crystal & space group & system & functional & remark & result \\
\hline
Al$_3$GaSb$_4$ & P-43m, No. 215 & antimony vacancy migration, ion charge: -3, path: the easiest & ML-r2SCAN+rVV10 on a learned potential's paths & - & migration energy barrier 1.90 eV \\
glassy In$_{28}$Sb$_8$Se$_{64}$ & - & - & ML-r2SCAN with HSE06's shift & a learned potential made the glass; this method failed a lab check & estimated Tauc band gap 1.37 eV \\
monolayer WSSe (S side down) on Ru(0001) & - & - & ML-r2SCAN+rVV10 with HSE06 band edges & this method failed a lab check & Schottky barrier to the conduction band 0.66 eV \\
P4$_2$/nmc ZrO$_2$ (001) grown on Fm-3m RbI (100) & - & - & ML-r2SCAN+rVV10 with HSE06 band edges & - & valence band step from RbI to ZrO$_2$ -2.02 eV \\
RbAl$_2$SnH$_9$ & C2/c, No. 15 & - & ML-DFT-HSE06 & - & estimated band gap E$_g$ 4.29 eV \\
Cu$_3$SnP$_7$ & P2$_1$/m, No. 11 & tin vacancy migration, ion charge: 2, path: the easiest & ML-HSE06 on a learned potential's paths & - & migration energy barrier 1.58 eV \\
Ba$_2$BiInO$_6$ & C2/m, No. 12 & - & ML-DFT-r2SCAN & - & G-modulus 53 GPa \\
LiGaSi$_2$O$_6$ & C2/c, No. 15 & (110) face & ML-r2SCAN+rVV10 & - & surface energy 1.08 J/m^2 \\
BaMg$_4$SnO$_7$ & P6$_3$mc, No. 186 & - & ML-r2SCAN+rVV10 & - & estimated band gap E$_g$ 3.65 eV \\
Cu$_2$Y$_3$O$_6$ & P-1, No. 2 & - & ML-DFT-HSE06 & - & estimated band gap E$_g$ 1.94 eV \\
calcium dichromate (CaCr$_2$O$_7$) & P2$_1$, No. 4 & - & ML-DFT-r2SCAN & - & hole eff. mass 22.8 m0 \\
Ti$_3$C$_2$Cl$_2$/single-layer WS$_2$ & - & - & ML-r2SCAN+rVV10 with HSE06 band edges & this method failed a lab check & Schottky barrier to the conduction band 0.83 eV \\
Rb$_2$H$_2$As$_2$O$_7$ & C2/c, No. 15 & - & ML-DFT-r2SCAN & - & effective mass of electrons 0.54 m0 \\
Y$_7$Mg$_7$Al$_2$Ga$_{15}$Ir$_{14}$Pt$_5$ & P4/mmm, No. 123 & - & ML-r2SCAN, quasi-harmonic to first order & - & α$_V$/3 at room temperature (r2SCAN) 9.8 ppm/°C \\
CeMnGe & P4/nmm, No. 129 & (112) face & ML-RPBE & - & RPBE adsorption energy of H -0.65 eV \\
K$_2$Sc$_2$TiSe$_6$ & C2/m, No. 12 & - & ML-r2SCAN+rVV10 & - & effective mass of electrons 1.50 m0 \\
Y3Si on amorphous Al2O3 & - & - & ML-DFT-r2SCAN & a learned potential made the glass & work of adhesion W$_{ad}$ for rigid separation 3.62 J/m^2 \\
Hf$_4$RuCu & P4/mmm, No. 123 & - & ML-DFT-r2SCAN & - & K$_0$ 143 GPa \\
GaNb$_5$W$_4$ & Pm, No. 6 & - & ML-DFT-r2SCAN & - & formation energy from the elements -0.06 eV atom⁻¹ \\
Na$_4$La$_3$BiO$_8$ & R-3m, No. 166 & - & ML-DFT-r2SCAN & - & hole eff. mass 1.92 m0 \\
Rb$_3$Cd$_6$Ni$_2$PdF$_{28}$ & P-1, No. 2 & - & ML-DFT-r2SCAN & without LO-TO splitting & top zone-centre optical mode 620 1/cm \\
glassy Sn$_{10}$Te$_{16}$Se$_{74}$ & - & - & ML-r2SCAN+rVV10 & a learned potential made the glass & mass density (ρ) 4.70 g cm⁻³ \\
glassy (SiO$_2$)$_{0.701}$(MgO)$_{0.268}$(B$_2$O$_3$)$_{0.031}$ & - & - & ML-r2SCAN+rVV10 & a learned potential made the glass & ΔE$_{form}$ -2.94 eV atom⁻¹ \\
Ta$_{16}$Sn$_7$GeO$_{49}$ & Cc, No. 9 & - & ML-DFT-r2SCAN & - & K$_0$ 108 GPa \\